# A fitted model's guesses for materials that may not exist

Co2InI8 (cobalt indium iodide) [No. 8] by ML-r2SCAN+U+rVV10 -> electron effective mass m* 8 m0
Rb2CdMgBr6 [C2/m] by ML-r2SCAN+rVV10 -> electron effective mass m* 0.4 m0
ScGaO3 (scandium gallium oxide) [No. 194] by ML-r2SCAN, without spin-orbit coupling, over all directions -> electron effective mass m* 0.4 m0
Na3Bi2InS6 (sodium bismuth indium sulfide) [No. 12] by ML-r2SCAN -> electron effective mass m* 0.5 m0
La2Zn2SbPO2 [No. 99] by ML-r2SCAN -> electron effective mass m* 0.25 m0
Dy2SiO4Te [P21/c] by ML-r2SCAN -> electron effective mass m* 1.9 m0
FePtCl6 (iron platinum chloride) [No. 15] by ML-r2SCAN+U+rVV10 -> electron effective mass m* 5 m0
LiZrPtIn [F-43m] by ML-r2SCAN+rVV10 -> electron effective mass m* 1.4 m0
barium gallate [No. 173] by ML-r2SCAN -> electron effective mass m* 0.4 m0
PdSiF6 [No. 148] by ML-r2SCAN -> electron effective mass m* 26 m0
KNa2InCl6 (potassium sodium indium chloride) [No. 146] by ML-r2SCAN+rVV10 -> electron effective mass m* 1.0 m0
CaGa2TeSeO8 [Cc] by ML-r2SCAN -> electron effective mass m* 1.6 m0
CsPt4O3N2H4I [No. 2] by ML-r2SCAN -> electron effective mass m* 0.9 m0
La3Mg2Sb3O14 [No. 166] by ML-r2SCAN -> electron effective mass m* 0.4 m0
N13H15FO2 [P-1] by ML-r2SCAN+rVV10 -> electron effective mass m* 17 m0
V2MoO8 (vanadium molybdenum oxide) [No. 12] by ML-r2SCAN -> electron effective mass m* 0.8 m0
KNbTe2 (potassium niobium telluride) [No. 69] by ML-r2SCAN+rVV10 -> electron effective mass m* 0.8 m0
Ge7H7PO3Se [P-1] by ML-r2SCAN+rVV10 -> electron effective mass m* 1.0 m0
yttrium arsenate [No. 14] by ML-r2SCAN -> electron effective mass m* 0.5 m0
lanthanum tungsten nitride [No. 11] by ML-r2SCAN -> electron effective mass m* 0.7 m0
Na3(S2O7)(HSO4) [No. 14] by ML-r2SCAN -> electron effective mass m* 0.6 m0
Ge12H14N10O [No. 2] by ML-r2SCAN+rVV10 -> electron effective mass m* 1.2 m0
sodium bismuth sulfide [No. 43] by ML-r2SCAN+rVV10 -> electron effective mass m* 0.26 m0
NaCu6ScO8 (sodium copper scandium oxide) [No. 200] by ML-r2SCAN+U -> electron effective mass m* 1.9 m0
P18H24N6O6S2 [P-1] by ML-r2SCAN+rVV10 -> electron effective mass m* 3 m0
Cu4MgZnGe2O8 [No. 10] by ML-r2SCAN -> electron effective mass m* 0.5 m0
NaBa4Ga2Al8O18Br3 [P42nm] by ML-r2SCAN -> electron effective mass m* 0.4 m0
Ag2SnTeS2 [No. 36] by ML-r2SCAN+rVV10 -> electron effective mass m* 0.11 m0
AcLaCrInS6 [P1] by ML-r2SCAN -> electron effective mass m* 1.7 m0
Sr2LaNpSc4O12 [Pm] by ML-r2SCAN -> electron effective mass m* 17 m0
BiMgZnInO6 [No. 146], carriers: electrons by ML-HSE06 with spin-orbit coupling where it matters, over all directions -> electron effective mass m* 0.3 m0
Pr2GeC12N19 [P1] by ML-r2SCAN -> electron effective mass m* 5 m0